Surrogate-model predictions

Zr9S2 (001) [I41/amd] on top of Lu2O3 (100) [Ia-3]
functional: estimated r2SCAN+rVV10
remark: this method failed a lab check: work of separation
work of separation per unit area: 2.3 J m⁻²

CoPt (100) [P4/mmm] on top of MoP (10-10) [P-6m2]
functional: estimated r2SCAN+rVV10
work of separation per unit area: 3.8 J m⁻²

NbN (100) [Fm-3m] on top of Bi2O2Se (103) [I4/mmm]
functional: estimated r2SCAN+rVV10
remark: this method failed a lab check: work of separation
work of separation per unit area: 1.5 J m⁻²

Pna21 ZnGeN2(010) on Cmc21 Bi2SiO5(100)
functional: estimated r2SCAN+rVV10
work of separation per unit area: 2.5 J m⁻²

Cu2SiSe3 (010) [Cc] on top of Ag2O (110) [Pn-3m]
functional: estimated r2SCAN+rVV10
work of separation per unit area: 0.9 J m⁻²

Mo3B2 (201) [P4/mbm] on top of NbSe2 (0001) [P63/mmc]
functional: estimated r2SCAN+rVV10
work of separation per unit area: 1.7 J m⁻²

Ir2Si (100) [Pnma] on top of Rh (100) [Fm-3m]
functional: estimated r2SCAN+rVV10
work of separation per unit area: 5 J m⁻²

P63/mmc TaS2(0001) on Fm-3m LaTe(100)
functional: estimated r2SCAN+rVV10
work of separation per unit area: 1.8 J m⁻²

CdSe (11-20) [P63mc] on top of SnO2 (110) [P42/mnm]
functional: estimated r2SCAN+rVV10
work of separation per unit area: 0.6 J m⁻²

TaSi2 (10-10) [P6422] on top of Ag2SO4 (011) [Fddd]
functional: estimated r2SCAN+rVV10
remark: this method failed a lab check: work of separation
work of separation per unit area: 2 J m⁻²

HfIr3 (100) [Pm-3m] on top of HoTl (110) [Pm-3m]
functional: estimated r2SCAN+rVV10
work of separation per unit area: 4.1 J m⁻²

Pm-3m KMgF3(100) on Fd-3m Si(111)
functional: estimated r2SCAN+rVV10
work of separation per unit area: 0.6 J m⁻²

Pnma Ca2SiO4(010) on Fm-3m ZrO2(110)
functional: estimated r2SCAN+rVV10
work of separation per unit area: 1.7 J m⁻²

ScRh3 (111) [Pm-3m] on top of LiRhO2 (0001) [R-3m]
functional: estimated r2SCAN+rVV10
remark: this method failed a lab check: work of separation
work of separation per unit area: 1.2 J m⁻²

AlInP2 (100) [P-4m2] [zincblende (110)] on top of Y6WO12 (11-20) [R-3]
functional: estimated r2SCAN+rVV10
work of separation per unit area: 1.2 J m⁻²

Ni2In3 (01-11) [P-3m1] on top of Cr3Si (100) [Pm-3n]
functional: estimated r2SCAN+rVV10
work of separation per unit area: 3 J m⁻²